# Estimates from a network trained on simulations for possibly hypothetical materials (not first-principles results)

- orthorhombic K2BePo2 in Ibam: ML-DFT-r2SCAN r2SCAN gap without the coupling 2.34 eV
- orthorhombic Na3OCl in Pnma: ML-DFT-r2SCAN r2SCAN gap without the coupling 2.51 eV
- Na2Li4AlBO6 in Pm: ML-DFT-r2SCAN r2SCAN gap without the coupling 4.72 eV
- tetragonal NaPb2AcS4 in I4/mmm: ML-DFT-r2SCAN r2SCAN gap without the coupling 1.07 eV
- tetragonal Zr2RuPtBi2 in I-42d: ML-DFT-r2SCAN r2SCAN gap without the coupling 0.87 eV
- triclinic LaReO4F2 in P1: ML-DFT-r2SCAN r2SCAN gap without the coupling 4.02 eV
- monoclinic Au2Al2SeS3 in C2: ML-DFT-r2SCAN r2SCAN gap without the coupling 2.25 eV
- RaPH in P21/m: ML-DFT-r2SCAN r2SCAN gap without the coupling 1.18 eV
- KNaPH in P3m1: ML-DFT-r2SCAN r2SCAN gap without the coupling 1.68 eV
- monoclinic Pb2HgS2I2 in C2/m: ML-DFT-r2SCAN r2SCAN gap without the coupling 2.23 eV
- In4SnTe7 in Pmn21: ML-DFT-r2SCAN r2SCAN gap without the coupling 1.28 eV
- rhombohedral Ba3Nd4O9 in R3: ML-DFT-r2SCAN (remark: 4f levels left out) r2SCAN gap without the coupling 3.74 eV
- rhombohedral Na2ZrTe3O12 in R-3m: ML-DFT-r2SCAN r2SCAN gap without the coupling 2.63 eV
- monoclinic Cs2Sn2(NH3) in P21/c: ML-DFT-r2SCAN r2SCAN gap without the coupling 1.27 eV
- CuInAsO5 in P42/m: ML-DFT-r2SCAN r2SCAN gap without the coupling 1.46 eV
- orthorhombic Rb2BePo2 in Ibam: ML-DFT-r2SCAN r2SCAN gap without the coupling 2.24 eV